1. HfO2-BaO glass (molar ratio 75:25): ML-DFT (r2SCAN) (remark: a learned potential made the glass) static dielectric constant 17
2. Se64Al24Si12 glass: ML-DFT (r2SCAN) (remark: a learned potential made the glass) static dielectric constant 8
3. SiO2-B2O3-ZrO2 glass (molar ratio 55.8:16.3:27.9): ML-DFT (r2SCAN) (remark: a learned potential made the glass) static dielectric constant 6.3
4. Si0.92Y0.08O0.44N1.02 glass: ML-DFT (r2SCAN) (remark: a learned potential made the glass) static dielectric constant 8
5. amorphous In60Zn19Sn13Zr8 oxide: ML-DFT (r2SCAN) (remark: a learned potential made the glass) static dielectric constant 16
6. Y2O3/B2O3-doped Al2O3 glass (12 mol% Y2O3 and 12 mol% B2O3): ML-DFT (r2SCAN) (remark: a learned potential made the glass) static dielectric constant 9
7. Y0.55Nb0.45O1.14N0.54 glass: ML-DFT (r2SCAN) (remark: a learned potential made the glass) static dielectric constant 24
8. amorphous Ni54Ge18Ta16Pb12 oxide: ML-DFT (r2SCAN) (remark: a learned potential made the glass) static dielectric constant 14
9. amorphous Ta49Nb26Zn25 oxide: ML-DFT (r2SCAN) (remark: a learned potential made the glass) static dielectric constant 19
10. amorphous Ge53As4Ta43: ML-DFT (r2SCAN) (remark: a learned potential made the glass) static dielectric constant 19
11. ZrO2-SiO2-SrO glass (molar ratio 77:16:7): ML-DFT (r2SCAN) (remark: a learned potential made the glass) static dielectric constant 19
12. amorphous Nb55Si33Hf12 oxide: ML-DFT (r2SCAN) (remark: a learned potential made the glass) static dielectric constant 12
13. amorphous Zr56Li44 oxide: ML-DFT (r2SCAN) (remark: a learned potential made the glass) static dielectric constant 19
14. amorphous In39Al34Ga15Mo12 oxide: ML-DFT (r2SCAN) (remark: a learned potential made the glass) static dielectric constant 13
15. glassy Hf–Nb–B–O–N (23.9 at.% Hf, 6.2 at.% Nb, 4.5 at.% B, 55.5 at.% O and 9.8 at.% N): ML-DFT (r2SCAN) (remark: a learned potential made the glass) static dielectric constant 20
16. Ga2O3-doped Al2O3 glass (23 mol% Ga2O3): ML-DFT (r2SCAN) (remark: a learned potential made the glass) static dielectric constant 9
17. S44Sb33Se15Ge8 glass: ML-DFT (r2SCAN) (remark: a learned potential made the glass) static dielectric constant 17
18. As47Si23Te19Se11 glass: ML-DFT (r2SCAN) (remark: a learned potential made the glass) static dielectric constant 13
19. amorphous Al55Y24Si21 oxide: ML-DFT (r2SCAN) (remark: a learned potential made the glass) static dielectric constant 10
20. amorphous Si58Ba24P18 oxide: ML-DFT (r2SCAN) (remark: a learned potential made the glass) static dielectric constant 6.7
21. Te47Se43Al10 glass: ML-DFT (r2SCAN) (remark: a learned potential made the glass) static dielectric constant 23
22. Ta2O5-Bi2O3-TiO2 glass (molar ratio 47.2:38:14.8): ML-DFT (r2SCAN) (remark: a learned potential made the glass) static dielectric constant 25
23. Si0.46Al0.3Ca0.24O0.4N0.81 glass: ML-DFT (r2SCAN) (remark: a learned potential made the glass) static dielectric constant 10
24. amorphous Bi78Nb22 oxide: ML-DFT (r2SCAN) (remark: a learned potential made the glass) static dielectric constant 29
25. P2O5-Al2O3-ZnO-SiO2 glass (molar ratio 38.5:15.4:30.8:15.4): ML-DFT (r2SCAN) (remark: a learned potential made the glass) static dielectric constant 5.5
26. amorphous Te46La39Ga15 oxide: ML-DFT (r2SCAN) (remark: a learned potential made the glass) static dielectric constant 17
27. Si0.34B0.44H0.22 glass (mass density 2.270 g cm⁻³): ML-DFT (r2SCAN) (remark: a learned potential made the glass) static dielectric constant 17
28. Si0.65Al0.35O1.59N0.16 glass: ML-DFT (r2SCAN) (remark: a learned potential made the glass) static dielectric constant 5.4
29. Se64W22As14 glass: ML-DFT (r2SCAN) (remark: a learned potential made the glass) static dielectric constant 12
30. Ta2O5-TiO2-B2O3 glass (molar ratio 42.2:51.9:5.9): ML-DFT (r2SCAN) (remark: a learned potential made the glass) static dielectric constant 21
31. C43Al30Fe14B13 glass (mass density 2.341 g cm⁻³): ML-DFT (r2SCAN) (remark: a learned potential made the glass) static dielectric constant 15
32. HfO2-Nb2O5 glass (molar ratio 70.1:29.9): ML-DFT (r2SCAN) (remark: a learned potential made the glass) static dielectric constant 20